Read every value below as a machine-learned estimate of what the stated method would give, not as a calculation or measurement. Some random noise has been added.

With exchange and correlation described by estimated r2SCAN, the minimum segregation energy (interface minus semiconductor interior, at the most favourable site) for Al at an interstitial site at the junction of alpha-FeSi2 (tetragonal) and Si(001) (remark: an idealized interface) is -2.75 eV.
The estimated r2SCAN value of the segregation energy (final minus initial energy as the dopant leaves the semiconductor interior for the best interface site) for the Mn interstitial at the interface that Si(110) forms with BaGe6 (relaxed from COD 4341768) (remark: an idealized interface) is about -0.61 eV.
Note on a single B interstitial sitting between the LaPd3 film and the SiGe(001) surface (remark: an idealized interface): interfacial dopant segregation energy with estimated r2SCAN is -2.8 eV.
Note that the estimated r2SCAN energy of segregation (dopant at the optimal interface site minus dopant in the semiconductor) for an extra Pt atom between lattice sites at the buried interface of amorphous TiO2-covered Ge(001) (remark: an idealized interface; a learned potential made the glass) is -0.6 eV.
The predicted bulk-to-interface transfer energy (dopant energy at the best interface site minus that in the semiconductor) for an extra Zr atom between lattice sites where ScIr2 meets SiGe(110) (remark: an idealized interface), using estimated r2SCAN, is -2.6 eV.
Method: estimated r2SCAN; property: dopant segregation energy (positive if the dopant prefers the semiconductor interior to every interface site); structure: Ni at an interstitial site at the interface between IrGe and Si(111) (remark: an idealized interface); value: -1.2 eV.
In the case of Ga substituting for Si at the buried interface of Lu (hcp)-covered SiGe(110) (remark: an idealized interface), the solute segregation energy (energy with the dopant at its preferred interface site less that with it in the semiconductor) from estimated r2SCAN is -0.92 eV.
Method: estimated r2SCAN; property: segregation energy (final minus initial energy as the dopant leaves the semiconductor interior for the best interface site); structure: a single Na interstitial placed at the amorphous Ti0.8B0.2O1.63N0.18-on-SiGe(001) interface (remark: an idealized interface; a learned potential made the glass); value: about -3.6 eV.
The estimated r2SCAN number for the segregation energy per dopant atom of the Ti/Si(001) interface with one Pd atom in an interstitial position (remark: an idealized interface) is -2.1 eV.
Method: estimated r2SCAN; property: interface segregation energy; structure: one W atom in an interstitial position sitting between the amorphous La2O3 film and the Ge(001) surface (remark: an idealized interface; a learned potential made the glass); value: -3.58 eV.
Result for La5Si3 (relaxed from COD 1531377) on Ge(111) with the N_i defect at the interface (remark: an idealized interface), estimated r2SCAN level, bulk-to-interface transfer energy (dopant energy at the best interface site minus that in the semiconductor): -3.3 eV.
According to estimated r2SCAN, the segregation energy per dopant atom for a single Mg atom replacing Ge placed at the TaSi2-on-Ge(110) interface (remark: an idealized interface) equals about -1.29 eV.
